Within ML-r2SCAN, non-crystalline Mg0.62Ta0.21Cu0.17 (remark: a learned potential made the glass) is found to have a formation energy of 0.2 eV/atom.

Within ML-r2SCAN+rVV10, Sn0.74Si0.13In0.13O1.935 glass (remark: a learned potential made the glass) is found to have a formation energy of -1.9 eV/atom.

SiWOxNy glass (Si:W = 57:43, O:N = 92:8) was studied in ML-r2SCAN+rVV10 (remark: a learned potential made the glass), where its formation energy equals -2.4 eV/atom.

non-crystalline Fe0.7Si0.08B0.22 was studied in ML-r2SCAN (remark: a learned potential made the glass), where its formation energy equals 0.0 eV/atom.

Within ML-r2SCAN+rVV10, B0.43K0.3Si0.19Al0.08O1.295 glass (remark: a learned potential made the glass) is found to have a formation energy of -2.7 eV/atom.

amorphous Y52Zr31B17 oxide was studied in ML-r2SCAN+rVV10 (remark: a learned potential made the glass), where its formation energy equals -3.6 eV/atom.

amorphous Hf72Si24Al4 oxide was studied in ML-r2SCAN+rVV10 (remark: a learned potential made the glass), where its formation energy equals -3.5 eV/atom.

Ge–Si glass (75 at.% Ge and 25 at.% Si) was studied in ML-r2SCAN+rVV10 (remark: a learned potential made the glass), where its formation energy equals 0.2 eV/atom.

Within ML-r2SCAN, non-crystalline Fe0.39Co0.23Nb0.11B0.27 (remark: a learned potential made the glass) is found to have a formation energy of 0.0 eV/atom.

amorphous Zn48W27Si19Ge6 oxide was studied in ML-r2SCAN+rVV10 (remark: a learned potential made the glass), where its formation energy equals -2.1 eV/atom.

amorphous Hf57Al35Lu8 oxide was studied in ML-r2SCAN+rVV10 (remark: a learned potential made the glass), where its formation energy equals -3.6 eV/atom.

amorphous Ge68Nb32 oxide was studied in ML-r2SCAN+rVV10 (remark: a learned potential made the glass), where its formation energy equals -2.1 eV/atom.